Estimated by a model fitted to DFT

monoclinic ZrO2 (P21/c), Si on the O sublattice and substitutional Li on the Zr site on neighbouring sites | estimated HSE06 | binding energy (positive if they attract) (between neutral defects) 7.83 eV
diamond-cubic Ge (Fd-3m), complex of interstitial fluorine and a manganese atom at an interstitial site | ML-estimated HSE06 | pair binding energy at total charge +1 0.94 eV
4H-SiC, nearest-neighbor pair of interstitial C and a Zn atom occupying a C site | ML-estimated HSE06 | binding energy of the +3 complex 2.77 eV
monoclinic HfO2, substitutional Nb on the Hf sublattice next to a Li atom at an interstitial site | ML-predicted HSE06 | pair binding energy at total charge -2 0.12 eV